Machine-learning estimates (not simulated directly):

ML-r²SCAN predicts that Mo₆Zn₆P₇ [P-6, No. 174] has a largest spin moment within a sphere of 0.36 μB.
ML-r²SCAN predicts that Gd₃InTe₆ [Pnnm, No. 58] has a largest spin moment within a sphere of 7.12 μB.
ML-r2SCAN+U gives La2CoPdO6 [P21/c] a largest spin moment within a sphere of 2.57 μB.
ML-r²SCAN predicts that ScNi₂ [P6/mmm, No. 191] has a largest spin moment within a sphere of 0.35 μB.
ML-r²SCAN predicts that Gd₅Zr₃ [I4/mcm, No. 140] has a largest spin moment within a sphere of 7.14 μB.
ML-r2SCAN+U gives RuCu₂(P₂O₇)₂ [Cmcm, No. 63] a largest spin moment within a sphere of 1.00 μB.
ML-r²SCAN gives CdInVS₄ [Imma, No. 74] a largest spin moment within a sphere of 1.76 μB.
ML-r²SCAN gives Mn2AlZnSi4 [P4/mmm] a largest spin moment within a sphere of 1.32 μB.